These calculated values have been blurred a little, so none is exact

wurtzite AlN, Li at an Al site next to interstitial H by approximate HSE06 => binding energy (positive if they attract) (between neutral defects) 4.59 eV
m-HfO2, F_O-Ti_Hf pair by approximate HSE06 => E_B (neutral) 2.89 eV